Estimated by a model fitted to DFT

formula  space group  case  method  result
monoclinic HfO₂  P2₁/c  substitutional Ti impurity at the Hf site complexed with a K interstitial defect (Ti_Hf–Kᵢ)  surrogate HSE  binding energy (neutral pair from neutral constituents, positive if bound) 2.59 eV
4H-SiC  P6₃mc  substitutional Al impurity at the Si site complexed with a substitutional Zn impurity at the C site (Al_Si–Zn_C)  ML-predicted HSE  binding energy (neutral pair from neutral constituents, positive if bound) 1.59 eV
tetragonal ZrO₂  -  diffusion of Zr-site Ag via Zr vacancies, charge state -6  estimated r²SCAN  migration barrier 2.79 eV